crystal; space group; functional; predicted band-gap energy [eV]
Rb2MgCuF6; Fm-3m, No. 225; ML-DFT-HSE06; 4.11
Zn2InPS2; Imm2, No. 44; ML-DFT-HSE06; 2.32
Nb2Te2Mg; C2/m, No. 12; ML-DFT-HSE06; 0.00
FrRbAs3; Fmmm, No. 69; ML-GW (G0W0 from r2SCAN); 1.44